Machine-learning estimates, not calculations

With ML-estimated r²SCAN+rVV10, we obtain for Gd2Ti2O7 (100) on CaO2 (001) a work of separation of 0.96 J m⁻².
With ML-estimated r²SCAN+rVV10, we obtain for Mo (110) on NbTe4 (110) a work of separation of 2.31 J m⁻².
With ML-estimated r²SCAN+rVV10, we obtain for ZrPtGe (001) on BiO2 (111) (remark: this method failed a lab check: work of separation) a work of separation of 4.36 J m⁻².
With ML-estimated r²SCAN+rVV10, we obtain for ilmenite-type CaSnO3 (01-12) on Zn2SnO4 (101) [spinel (111)] a work of separation of 1.72 J m⁻².